Surrogate-model predictions for known or invented materials:

tetragonal Rb2NaNbTe4 (rubidium sodium niobium telluride) in I-42m
functional: ML-r²SCAN+rVV10
remark: without LO-TO splitting
maximum zone-center phonon frequency (no LO-TO splitting): 249 1/cm